Surrogate-model predictions:

compound	space group	functional	result
tetragonal silver magnesium gallium sulfide (AgMg2GaS4)	I-42m	ML-DFT-r2SCAN	Eg (r2SCAN, no SOC) 2.69 eV
trigonal calcium manganese beryllium oxide (Ca3Mn4Be12O19)	P31m	ML-r2SCAN+U	basal-plane hole effective mass 4.5 m_e
orthorhombic Ca-Y-Mg-Zn compound Ca7Y2Mg5Zn8	Imm2	ML-DFT-r2SCAN	Ranganathan–Ostoja-Starzewski anisotropy index 0.69
tetragonal Ca-Zn-In compound Ca2ZnIn9	P4/mmm	ML-DFT-r2SCAN	reflectivity at 633 nm 86.3 %